Predictions of a model fitted to DFT for known or invented materials (not calculations):

Li(110) on top of Bi$_{2}$O$_{2}$S(110), coincidence cell 2 | ML-r2SCAN+rVV10 (remark: this method failed a lab check) | work of separation per unit area 2.09 J/m2